compound  symmetry  case  theory  remark  result
Rh2Rb3Cs3Br6Cl6  #8  -  ML-r2SCAN+rVV10  -  effective mass of electrons 1.87 m0
K4Na2Ti3F18  P42/m  -  ML-r²SCAN  -  high-frequency dielectric constant ε∞ 2.15
W4AlLaNa6O18  #88  temperature: 300  ML-r2SCAN+rVV10  -  isotopically pure average lattice thermal conductivity at room temperature (r2SCAN, BTE) 1.00 W m-1 K-1
SnNiK2O4  #170  -  ML-r2SCAN+U  -  ΔEf -1.63 eV atom⁻¹
amorphous SiPCN (atomic ratio Si:P:C:N = 52:12:28:8, 2.307 g/cc)  -  -  ML-r2SCAN+rVV10  a learned potential made the glass  E_form 0.12 eV atom⁻¹
Zr7HfLi2Na14Se24  #2  -  ML-r²SCAN  -  effective hole mass 0.98 m0
Cu3VSe4(100) [P-43m] covered by Bi2SiO5(100) [Cmc21]  -  -  ML-r2SCAN+rVV10  this method failed a lab check  work of separation per unit area 0.74 J/m²
Np6In2Te5As10  P-3m1  -  ML-r2SCAN, quasi-harmonic to first order  -  r2SCAN-calculated average linear thermal expansivity at room temperature 13.0 ×10⁻⁶ K⁻¹